Estimates from a network trained on simulations (not calculations)

ML-r²SCAN+rVV10 with HSE06 band edges gives As vacancy in Li8Al7GaGe16As32 (I-4) (in the growth that favours it most) (remark: further charges may be stable) a ΔHf (EF = E_VBM + Eg/2) of 1.7 eV.
ML-r2SCAN predicts that YInS3 (No. 36) has an electronic contribution to the dielectric constant from r2SCAN of 5.4.
ML-RPBE gives the (105) surface of Th2GaW2 (I4/mmm) an Ead of O using RPBE of -2.6 eV.
ML-r²SCAN+rVV10 gives amorphous Y58Ta35Ni7 oxide (remark: a learned potential made the glass) an energy of formation ΔEf of -3.5 eV/atom.
ML-r²SCAN with HSE06 band edges gives S_Te in ordered InTe0.5S2.5 (No. 62) (remark: further charges may be stable) a (-/0) acceptor level above the valence band of 1.3 eV.
ML-r2SCAN predicts that Ba8Zr4Ta5AlO30 (No. 20) has a static dielectric constant κ of 50.
ML-r²SCAN+rVV10 predicts that ML arsenene supported on Cu3Au(111) has a rigid work of separation of 1.1 J m⁻².
ML-r2SCAN predicts that Ag6ZnAl5 (No. 12) has a plasma frequency ωp of 7.2 eV.
ML-r2SCAN predicts that Y2CoHfO6 (No. 2) has an estimated energy band gap of 1.5 eV.
ML-r²SCAN+rVV10 predicts that ML BiOBr supported on PdBi2 has a rigid work of separation of 0.3 J m⁻².
ML-HSE06 predicts that BaInZn2O6 (Cmmm) has an estimated energy band gap of 0.0 eV.
ML-r2SCAN predicts that amorphous SiO2/HfO2 with a mixed-oxide dipole layer (75% Dy, 25% Sm) (remark: a learned potential made the glass; this method failed a lab check; the HfO2 is largely crystalline) has a ΔVth of -0.41 V.
ML-r²SCAN with HSE06 band edges gives Hf on Ge(110) (remark: this method failed a lab check) an electron injection barrier of 0.5 eV.
ML-r²SCAN with HSE06 band edges predicts that TaPt2 on top of diamond(110) (remark: this method failed a lab check) has an electron injection barrier of 4.3 eV.
ML-r2SCAN gives a dilute Te solute in Cr (Im-3m) a solution energy E_sol (elemental solute reference) of 2.2 eV.
ML-r²SCAN+rVV10 with HSE06 band edges gives the Te(10-10) [P3121]/Cs2SnCl6(110) [Fm-3m] heterointerface a band offset VBM(film) − VBM(substrate) of 3.5 eV.